Machine-learning estimates, not calculations

{"formula": "Fd-3m TiW(110) [bcc (110)]/Im-3m Ta(110) junction", "xc": "ML-predicted r2SCAN+rVV10", "work of separation [J/m²]": 5.77}
{"formula": "P63/mmc Ru(0001) on R-3m KNdS2(0001)", "xc": "ML-predicted r2SCAN+rVV10", "remark": "this method failed a lab check: work of separation", "work of separation [J/m²]": 0.51}
{"formula": "Fm-3m VN(100)/P-3m1 CaZn2P2(0001) junction", "xc": "ML-predicted r2SCAN+rVV10", "remark": "this method failed a lab check: work of separation", "work of separation [J/m²]": 0.93}
{"formula": "interface between Cu(111) and ZrSi(111)", "xc": "ML-predicted r2SCAN+rVV10", "remark": "this method has passed no lab check, and failed one on pairs that react", "work of separation [J/m²]": 2.83}
{"formula": "R-3m BaSiF6(11-20)/P63mc InN(0001)B junction", "xc": "ML-predicted r2SCAN+rVV10", "work of separation [J/m²]": 0.7}
{"formula": "P42/mnm IrO2(100)/Fddd RuAl2(111) junction", "xc": "ML-predicted r2SCAN+rVV10", "remark": "this method failed a lab check: work of separation", "work of separation [J/m²]": 3.58}
{"formula": "I4/mmm ZrH2(101) on Pnma PtGe(011)", "xc": "ML-predicted r2SCAN+rVV10", "work of separation [J/m²]": 2.25}
{"formula": "P-3m1 Rb2PtC2(10-10) on P-3m1 CaI2(0001)", "xc": "ML-predicted r2SCAN+rVV10", "work of separation [J/m²]": 0.17}
{"formula": "Pm-3m CoAl(110) on I4mm BaSrTi2O6(100) [perovskite (110)]", "xc": "ML-predicted r2SCAN+rVV10", "remark": "this method failed a lab check: work of separation", "work of separation [J/m²]": 1.36}
{"formula": "Im-3m Ta(100)/Pm-3m LaSn3(111) junction", "xc": "ML-predicted r2SCAN+rVV10", "work of separation [J/m²]": 2.76}
{"formula": "interface between Ba(110) and HfSiO4(100)", "xc": "ML-predicted r2SCAN+rVV10", "remark": "this method failed a lab check: a work of adhesion's change between two substrates", "work of separation [J/m²]": 0.89}
{"formula": "P6/mmm LaCu2(0001)/R-3m Ti5Al2C3(0001) junction", "xc": "ML-predicted r2SCAN+rVV10", "work of separation [J/m²]": 3.81}